Machine-learning estimates, not calculations

Crystal	Method	Remark	Work of separation [J m-2]
Mo(111)/HoTl(111)	ML-estimated r²SCAN+rVV10	-	3.2
MoSi$_2$(101)/Ba$_2$PCl(0001)	ML-estimated r²SCAN+rVV10	this method failed a lab check: work of separation	0.6
Pm-3n V3Si(110) on F-43m ScPtSb(110)	ML-estimated r²SCAN+rVV10	this method failed a lab check: work of separation	3.2
Th(100)/PtS$_2$(0001)	ML-estimated r²SCAN+rVV10	this method failed a lab check: work of separation	2.5
P-3m1 CaMg2As2(10-11) on I41/a AgTcO4(101)	ML-estimated r²SCAN+rVV10	-	1.1
Mg(0001)/Ca$_2$Al$_2$O$_5$(110)	ML-estimated r²SCAN+rVV10	this method failed a lab check: work of separation	1.2
Y$_2$C$_3$(100)/K$_2$MgH$_4$(001)	ML-estimated r²SCAN+rVV10	this method failed a lab check: work of separation	0.6
cubic CdSe(110)/triclinic HfZrO$_4$(001) [baddeleyite (001)]	ML-estimated r²SCAN+rVV10	-	0.6
Nb$_3$Sn(110)/TiNiSn(110)	ML-estimated r²SCAN+rVV10	this method failed a lab check: work of separation	3.8
Re(0001)/LaAlO$_3$(11$\bar{2}$0) stack	ML-estimated r²SCAN+rVV10	this method failed a lab check: a work of adhesion's change between two substrates	1.5
Pd$_2$Si(11$\bar{2}$1)/BaMg$_2$Bi$_2$(0001)	ML-estimated r²SCAN+rVV10	this method failed a lab check: work of separation	1.4
Cu$_3$Au(111)/MgO$_2$H$_2$(0001)	ML-estimated r²SCAN+rVV10	this method failed a lab check: work of separation	0.5
Ti$_3$B$_4$(001)/Co$_2$AlSi$_2$(11$\bar{2}$0)	ML-estimated r²SCAN+rVV10	-	3.3
AlP(110)/BaSe(100)	ML-estimated r²SCAN+rVV10	-	0.4
V(110)/AgAlTe$_2$(110)	ML-estimated r²SCAN+rVV10	this method failed a lab check: work of separation	2.2
Pd(110)/Cs$_2$TeBr$_6$(111)	ML-estimated r²SCAN+rVV10	this method failed a lab check: work of separation	0.8
Mo$_3$B$_2$(201)/V$_3$B$_2$(100)	ML-estimated r²SCAN+rVV10	-	5
HgPo(110)/TaSe$_3$(10$\bar{1}$)	ML-estimated r²SCAN+rVV10	-	0.3
LaRu$_2$(111)/tetragonal YSi$_2$(001)	ML-estimated r²SCAN+rVV10	-	2.9
ZrRh$_3$(100)/BaSnO$_3$(100)	ML-estimated r²SCAN+rVV10	this method failed a lab check: work of separation	2.6
ferroelectric orthorhombic HfO$_2$(110)/KI(100)	ML-estimated r²SCAN+rVV10	-	0.8
Fm-3m Li2S(110) on Pm-3m SrTiO3(100)	ML-estimated r²SCAN+rVV10	-	1.2
Pnma Pd3B(001) on Pnma YCrO3(001)	ML-estimated r²SCAN+rVV10	this method failed a lab check: work of separation	2
P21/m HfS3(001) on Fm-3m NaCl(100)	ML-estimated r²SCAN+rVV10	-	0.2
CuZn(110)/tungsten carbide-structured TaN(10$\bar{1}$0) stack	ML-estimated r²SCAN+rVV10	this method has passed no lab check, and failed one on pairs that react	1.8
CuMnAs(001)/c-BN(110)	ML-estimated r²SCAN+rVV10	this method failed a lab check: work of separation	1.5
HfGeO$_4$(001)/La$_2$O$_2$Se(0001)	ML-estimated r²SCAN+rVV10	-	2.1
cubic C(111)/Ca$_2$Ge(100)	ML-estimated r²SCAN+rVV10	-	1.8
Ni(100)/LaN(100)	ML-estimated r²SCAN+rVV10	this method failed a lab check: work of separation	1.9
CdF$_2$(111)/cubic ZnS(111)A	ML-estimated r²SCAN+rVV10	-	1
MgAu(110)/TaSi$_2$(10$\bar{1}$1)	ML-estimated r²SCAN+rVV10	-	2.1
Fm-3m Al(110) on Ibam Ba2ZnBi2(010)	ML-estimated r²SCAN+rVV10	this method failed a lab check: work of separation	0.8